gadolinium oxynitrate [Cmmm, No. 65], absolute temperature 300 K
functional: ML-r2SCAN+U
lattice thermal conductivity without isotope scattering: 3.02 W/m·K

double perovskite CaMnTi2O6 [P42mc, No. 105], absolute temperature 300 K
functional: ML-r2SCAN+U
lattice thermal conductivity without isotope scattering: 3.8 W/m·K

In3As2P [P3m1, No. 156], absolute temperature 300 K
functional: ML-r2SCAN+rVV10
lattice thermal conductivity without isotope scattering: 30.0 W/m·K

MoTeSe [P-3m1, No. 164]
functional: ML-r2SCAN+D4
isotropic average of the lattice thermal conductivity tensor at 300 K without isotopic disorder (phonon Boltzmann equation, r2SCAN meta-GGA): 23.7 W/m·K

Ge4S3Se [R3m, No. 160], absolute temperature 300 K
functional: ML-r2SCAN+rVV10
lattice thermal conductivity without isotope scattering: 4.5 W/m·K

Cd3Ta2O8 [C2/c, No. 15], temperature: 300
functional: ML-r2SCAN
isotropic average of the lattice thermal conductivity tensor at 300 K without isotopic disorder (phonon Boltzmann equation, r2SCAN meta-GGA): 2.89 W/m·K

Cs2SnSe4 [Pnma, No. 62], temperature: 300
functional: ML-r2SCAN+rVV10
isotropic average of the lattice thermal conductivity tensor at 300 K without isotopic disorder (phonon Boltzmann equation, r2SCAN meta-GGA): 0.40 W/m·K

Rb5AuO2Te [P4/mmm, No. 123], absolute temperature 300 K
functional: ML-r2SCAN+U
lattice thermal conductivity without isotope scattering: 0.86 W/m·K

In2Rh4O9 [P321, No. 150], temperature: 300
functional: ML-r2SCAN
isotropic average of the lattice thermal conductivity tensor at 300 K without isotopic disorder (phonon Boltzmann equation, r2SCAN meta-GGA): 14.1 W/m·K

RaBaSiO4 [Pnma, No. 62]
functional: ML-r2SCAN
isotropic average of the lattice thermal conductivity tensor at 300 K without isotopic disorder (phonon Boltzmann equation, r2SCAN meta-GGA): 1.24 W/m·K

DyTeF [R-3m, No. 166], absolute temperature 300 K
functional: ML-r2SCAN
lattice thermal conductivity without isotope scattering: 3.13 W/m·K

CrO3 [Pnma], at 300 K
functional: ML-r2SCAN
lattice thermal conductivity without isotope scattering: 3.6 W/m·K

SrAgP [P63/mmc], at 300 K
functional: ML-r2SCAN+rVV10
lattice thermal conductivity without isotope scattering: 4.1 W/m·K

Zr2Pt2SO7 [P-421m, No. 113], absolute temperature 300 K
functional: ML-r2SCAN
lattice thermal conductivity without isotope scattering: 7.3 W/m·K

nickel tantalate [P321, No. 150], absolute temperature 300 K
functional: ML-r2SCAN
lattice thermal conductivity without isotope scattering: 7.3 W/m·K

Y2MoO5 [I4/m, No. 87], absolute temperature 300 K
functional: ML-r2SCAN
lattice thermal conductivity without isotope scattering: 6.6 W/m·K